Rough figures, taken from calculations and perturbed at random

{"formula": "hexagonal La2O3", "case": "Si_La-Zr_La pair", "xc": "approximate HSE06", "remark": "the host may rearrange around Si_La–Zr_La(+3)", "+3/+2 level, VBM-referenced [eV]": 0.77}
{"formula": "alpha-Al2O3", "sg": "R-3c", "case": "nearest-neighbour pair of the La_Al substitutional defect and the Si_Al substitutional defect", "xc": "approximate HSE06", "ε(+2/+1) above the valence band maximum [eV]": 0.41}
{"formula": "cuprite Cu2O", "case": "Zn substituting for Cu paired with interstitial H", "xc": "approximate HSE06", "position of the +1/0 level above the VBM [eV]": 0.86}
{"formula": "monoclinic HfO2", "case": "nearest-neighbor pair of a H atom at an interstitial site and a vacant O site", "xc": "approximate HSE06", "remark": "the atom fills the vacancy", "complex binding energy for total charge +1 [eV]": 2.64}
{"formula": "GeO2", "sg": "P3121", "case": "vanadium migration by the interstitial mechanism, α-quartz, charge +2, unpaired electrons: 3", "xc": "approximate r²SCAN", "migration barrier (along [0 0 1]) [eV]": 0.54}
{"formula": "zinc-blende GaP", "case": "P vacancy with N on the P sublattice as its nearest neighbour", "xc": "approximate HSE06", "remark": "N_P–v_P can rearrange into a lower defect", "(+3/+1) level measured from the valence band maximum [eV]": -0.14}
{"formula": "c-In2O3", "case": "Al on In's site next to Si on In's site", "xc": "approximate HSE06", "remark": "the host may rearrange around Al_In–Si_In(+3)", "+3/+2 thermodynamic level (from VBM) [eV]": 0.33}
{"formula": "4H-SiC", "case": "B on Si's site next to P on Si's site", "xc": "approximate HSE06", "binding energy in the neutral charge state [eV]": 3.64}
{"formula": "zinc-blende GaSb", "case": "diffusing Zr interstitials, q = +2, unpaired electrons: 2", "xc": "approximate r2SCAN", "remark": "If the spin changes on the way, to 0 unpaired electrons, the barrier in r2SCAN could be as low as 1.59 eV", "diffusion barrier (in all three dimensions) [eV]": 2.28}
{"formula": "ZB InP", "case": "P replacing an In atom", "xc": "approximate HSE06", "charge transition level (+2/+1) below the conduction band minimum [eV]": 0.7}
{"formula": "Sc2O3", "sg": "Ia-3", "case": "Br_int [-1], bixbyite", "xc": "approximate r2SCAN", "remark": "In r2SCAN a form with the displaced host atom further from the guest, or the host further rearranged, lies up to 1.2 eV below the lowest compact form", "activation energy for migration (in all three dimensions) [eV]": 1.92}
{"formula": "alpha-SnO", "sg": "P4/nmm", "case": "Ga_Sn-K_Sn complex", "xc": "approximate HSE06", "binding energy (Fermi level at mid-gap) [eV]": 0.37}
{"formula": "wurtzite ZnO", "case": "Na_Zn–V_Zn complex in charge state -3", "xc": "approximate r2SCAN", "remark": "The guest and the vacancy have formal charges of one sign, so they may repel, and be kept together only by the definition", "migration barrier (within the (0 0 1) plane) [eV]": 1.16}
{"formula": "alpha-GaN", "case": "Ca at a site normally held by Ga paired with Ca occupying one Ga site at nearest-neighbour distance", "xc": "approximate HSE06", "energy lowering upon pairing, Ca_Ga(-1) + Ca_Ga(0) → Ca_Ga–Ca_Ga(-1) [eV]": 0.2}
{"formula": "α-quartz SiO2", "case": "B on Si's site next to interstitial Li", "xc": "approximate HSE06", "transition level for +1/0 relative to the VBM [eV]": 0.27}
{"formula": "β-Ga2O3", "case": "Hf on Ga's site next to N on O's site", "xc": "approximate HSE06", "binding energy of the pair in charge state +2 [eV]": -0.42}
{"formula": "InGaZnO4", "sg": "P2/m", "case": "nearest-neighbor pair of the In vacancy and Li replacing a Zn atom, an ordered alloy", "xc": "approximate HSE06", "remark": "Li_Zn–v_In(0) can rearrange into a lower defect; the host may rearrange around Li_Zn–v_In(0); Li_Zn–v_In can rearrange into a lower defect; the host may rearrange around v_In(0)", "binding energy in the neutral charge state [eV]": 0.85}
{"formula": "Si", "sg": "Fd-3m", "case": "migration of interstitial Na, diamond-cubic, charge +1", "xc": "approximate r2SCAN", "hopping barrier for long-range diffusion (in all three dimensions) [eV]": 1.33}
{"formula": "bulk 2H-WS2", "case": "one N atom in place of a host S atom as a nearest neighbour of a single O atom replacing S", "xc": "approximate HSE06", "binding energy (positive if they attract) (N_S(-1) + O_S(0) → N_S–O_S(-1)) [eV]": 0.24}
{"formula": "BN", "sg": "F-43m", "case": "nearest-neighbour pair of S occupying one N site and the V_N defect", "xc": "approximate HSE06", "remark": "S_N–v_N(0) can rearrange into a lower defect; S_N–v_N can rearrange into a lower defect; v_N can rearrange into a lower defect", "binding energy (positive if they attract) (S_N(+1) + v_N(-1) → S_N–v_N(0)) [eV]": 1.63}
{"formula": "Si2N2O", "sg": "Cmc21", "case": "F on the O sublattice in the first coordination shell of P at a site normally held by Si", "xc": "approximate HSE06", "remark": "some electrons of F_O–P_Si(-4) may be the host's own; F_O–P_Si(-4) may not be converged; some electrons of P_Si(-3) may be the host's own", "charge-conserving binding energy for F_O(-1) + P_Si(-3) → F_O–P_Si(-4) [eV]": 0.74}
{"formula": "fluorite CaF2", "case": "single F interstitial directly beside one Y atom in place of a host Ca atom", "xc": "approximate HSE06", "remark": "the host may rearrange around Y_Ca–F_i(-1)", "thermodynamic 0/-1 level above the valence band [eV]": 9.58}
{"formula": "monoclinic ZrO2", "sg": "P21/c", "case": "O vacancy paired with the O vacancy", "xc": "approximate HSE06", "remark": "at or just beyond a band edge in HSE06", "CBM-referenced depth of ε(-2/-3) [eV]": 0.03}
{"formula": "Mo", "sg": "Im-3m", "case": "Zr_Mo bound to a nearest-neighbour Mo vacancy, bcc", "xc": "approximate r2SCAN", "migration barrier (in all three dimensions) [eV]": 1.29}
{"formula": "rock-salt TiN", "case": "Nb_Ti–V_Ti complex", "xc": "approximate r2SCAN", "migration barrier (in all three dimensions) [eV]": 4.93}
{"formula": "rhombohedral LaAlO3", "case": "N_O substitution beside a Hf_Al substitution", "xc": "approximate HSE06", "remark": "Hf_Al–N_O(+4) has rearranged away from the named sites; Hf_Al–N_O(+4) may not be converged", "thermodynamic charge transition level (+4/+2) from the valence band [eV]": 1.7}
{"formula": "β-Si3N4", "case": "germanium on the silicon site next to a vacancy on the nitrogen site", "xc": "approximate HSE06", "transition level above valence band (0/-1) [eV]": 3.52}
{"formula": "wurtzite AlN", "sg": "P63mc", "case": "Ge_Al substitution next to a Ge_Al substitution", "xc": "approximate HSE06", "remark": "the host may rearrange around Ge_Al–Ge_Al(-2)", "reaction energy gain for Ge_Al(-1) + Ge_Al(-1) → Ge_Al–Ge_Al(-2) [eV]": 0.3}
{"formula": "diamond", "case": "Si-on-C substitution with interstitial C as its nearest neighbour", "xc": "approximate HSE06", "CBM-referenced depth of ε(+1/0) [eV]": 4.41}
{"formula": "zinc-blende ZnSe", "sg": "F-43m", "case": "N occupying one Se site in the first coordination shell of an empty Zn lattice site", "xc": "approximate HSE06", "remark": "the host may rearrange around N_Se–v_Zn(+1); N_Se–v_Zn can rearrange into a lower defect; the host may rearrange around v_Zn(+1)", "energy lowering upon pairing, N_Se(-1) + v_Zn(+1) + h⁺ → N_Se–v_Zn(+1) [eV]": 1.54}
{"formula": "Y3Al5O12", "sg": "Ia-3d", "case": "arsenic migration by the interstitial mechanism, garnet, charge +3", "xc": "approximate HSE06", "hopping barrier for long-range diffusion (along [1 1 1]) [eV]": 0.56}
{"formula": "SnO2", "case": "Pt_i, q = +2, rutile", "xc": "approximate r2SCAN", "migration barrier (along [0 0 1]) [eV]": 0.94}